Estimated by a model fitted to DFT

According to estimated HSE06, the nearest-neighbour pair of the Y_Al substitutional defect and Fe occupying one Al site in α-Al2O3 (remark: shallow levels aren't counted) has a +2/+1 level, VBM-referenced of 0.51 eV. According to surrogate HSE06, the La-on-Ga substitution paired with a single O interstitial at nearest-neighbour distance in β-Ga2O3 has a binding energy for La_Ga(0) + O_i(+1) → La_Ga–O_i(+1) of 0.47 eV.